Properties predicted by machine learning for materials that may not exist (not calculations):

ML-r²SCAN run on CuPtYSr (space group Amm2) finished: Drude plasma frequency = 3.87 eV
ML-r²SCAN run on Mg2Y (space group P6_3/mmc) finished: Drude plasma frequency = 3.10 eV
ML-r2SCAN with HSE06 band edges run on SiC (space group R3m), Ge_C defect, Δμ at the growth limit of lowest defect ΔH_f (remark: further charges may be stable) finished: defect formation energy with E_F halfway between the VBM and CBM = 3.73 eV
ML-r2SCAN+rVV10 run on a-IGZO (Ga:In:Zn = 44:29:27) (remark: a learned potential made the glass) finished: modulus of elasticity = 105 GPa
ML-r²SCAN run on Ce5Ga3 (space group I4/mcm), Ce and Ga on each other's sites, charge: 0 finished: energy cost of swapping two nearby atoms = 1.63 eV
ML-r²SCAN run on amorphous SiO2/HfO2 stack with a layer of samarium oxide (remark: a learned potential made the glass; this method failed a lab check; the HfO2 is largely crystalline) finished: Vth change = -0.492 V
ML-r2SCAN+rVV10 run on a-Te-S-In-Se (46 at.% S, 4 at.% In and 3 at.% Se, balance Te) (remark: a learned potential made the glass) finished: modulus of elasticity = 17.7 GPa
ML-r2SCAN+U run on VH2P3O10 (space group P2_1/c) finished: bulk elastic modulus = 35.4 GPa
ML-HSE run on ordered Zn0.75Mg0.25Te (space group P-42_1c) finished: estimated electronic band gap = 2.44 eV
ML-r2SCAN+rVV10 run on GaV3O (space group Pm-3m) finished: bulk elastic modulus = 153 GPa
ML-HSE06+SOC run on Cd0.75Zn0.25S/Al0.125Ga0.875As0.75P0.25, coherently strained to (001)-oriented GaP (remark: this method failed a lab check) finished: conduction band discontinuity ΔE_c (positive if higher in Al0.125Ga0.875As0.75P0.25) = 0.73 eV
ML-r2SCAN+rVV10 with HSE06 band edges run on ZrTe2/1L Bi2Te3 (remark: this method failed a lab check) finished: Schottky barrier height for electrons = -0.07 eV
ML-r2SCAN with HSE06 band edges run on ordered Mg0.25Zn0.75O (space group Cm), Cr_Mg defect, Δμ at the growth limit of lowest defect ΔH_f (remark: further charges may be stable) finished: defect formation energy with E_F halfway between the VBM and CBM = -0.23 eV
ML-r2SCAN+rVV10 run on Li6AlGaAs2P2 (space group Cmce) finished: bulk elastic modulus = 51.1 GPa
ML-r²SCAN run on Al2Ga8Pd (space group C2/m) finished: bulk elastic modulus = 72 GPa
ML-PBEsol+SOC run on Y14Mg6Cu7Sb33 (space group P-3m1) finished: electron-phonon resistivity at 300 K = 42.7 micro-ohm cm
ML-GGA-PBEsol run on Zr2SiN4 (space group C2) finished: heat of formation = -1.43 eV/atom
ML-r²SCAN run on Zn2Sr2S3 (010) surface (space group C2/m) finished: surface energy γ = 0.58 J/m^2
ML-r²SCAN run on Pd2Ga on Ge(001) finished: energy per unit interface area = 0.67 J/m^2
ML-r²SCAN run on Ta-Zr metallic glass (14 at.% Zr, balance Ta) (remark: a learned potential made the glass) finished: ΔE_f = 0.20 eV/atom
ML-HSE run on UFr2O2F4 (space group C2/m) finished: electronic dielectric constant = 2.49
ML-r2SCAN+rVV10 run on amorphous Sc59Hf41 oxynitride with 50% N (remark: a learned potential made the glass) finished: modulus of elasticity = 153 GPa
ML-r²SCAN run on TaZrAs (001) surface (space group Pnma) finished: surface energy γ = 1.97 J/m^2
ML-r²SCAN run on As impurity in Mo at T = 600 K finished: ΔG_seg at grain boundaries = -1.23 eV